1. rhombohedral TlAsTe3 in No. 160, interstitial Te (Te(i)) diffusion, path: the easiest: ML-r2SCAN+rVV10 on a learned potential's paths activation barrier for hopping 0.30 eV
2. ScHfTi in Cmcm, Ti migration by the interstitial mechanism, path: the easiest: ML-r2SCAN on a learned potential's paths activation barrier for hopping 0.40 eV
3. Na2FeMoO4 in P2/m, Mo migration by the interstitial mechanism, charge: 1, path: the easiest: ML-r2SCAN on a learned potential's paths activation barrier for hopping 0.96 eV
4. Cu2Hf2O5 in R3, Hf migration by the vacancy mechanism, charge: 2, path: the easiest: ML-r2SCAN on a learned potential's paths activation barrier for hopping 2.42 eV
5. monoclinic V2PbBaO7 in No. 14, interstitial Ba (Ba(i)) diffusion, ion charge: 1, path: the easiest: ML-r2SCAN on a learned potential's paths activation barrier for hopping 0.69 eV
6. Zr3ZnSb12Ru3Rh9 in Imma, Sb migration by the interstitial mechanism, path: the easiest: ML-r2SCAN on a learned potential's paths activation barrier for hopping 0.84 eV
7. NbNiB in Cmcm, B migration by the vacancy mechanism, path: the easiest: ML-r2SCAN on a learned potential's paths activation barrier for hopping 1.55 eV
8. rhombohedral YFe8Sc3 in No. 160, Fe vacancy migration, path: the easiest: ML-r2SCAN on a learned potential's paths activation barrier for hopping 0.99 eV
9. rhombohedral ordered AgTa0.125Nb0.875O3 in No. 146, interstitial Ag (Ag(i)) diffusion, ion charge: 1, path: the easiest: ML-HSE06 on a learned potential's paths activation barrier for hopping 0.45 eV
10. orthorhombic BiSr2O6P in No. 62, interstitial Sr (Sr(i)) diffusion, ion charge: 2, path: the easiest: ML-HSE06 on a learned potential's paths activation barrier for hopping 0.41 eV
11. Ta2Ir2InSb in I-42d, In migration by the vacancy mechanism, path: the easiest: ML-HSE06 on a learned potential's paths activation barrier for hopping 2.07 eV
12. Au6Sb5 in C2/c, Au migration by the vacancy mechanism, path: the easiest: ML-r2SCAN on a learned potential's paths activation barrier for hopping 0.72 eV